# Learned estimates of DFT results for possibly hypothetical materials (not first-principles results)

## Zn2CoSi [P63/mmc]
ML-r2SCAN meta-GGA results
bulk modulus: 146 GPa

## Ag2In10K2Se16S [F-43m]
ML-r2SCAN meta-GGA results
remark: without LO-TO splitting
highest Γ-point phonon frequency: 257 1/cm

## GaAs0.3125P0.6875/In0.375Ga0.625P on GaAs(001)
ML-HSE06+SOC results
remark: this method failed a lab check
conduction band offset of In0.375Ga0.625P with respect to GaAs0.3125P0.6875: 0.1 eV

## largely disordered Zr3Ba/amorphous zirconia stack
ML-r2SCAN meta-GGA results
remark: a learned potential made the glass; this method failed a lab check
Φm,eff: 3.5 eV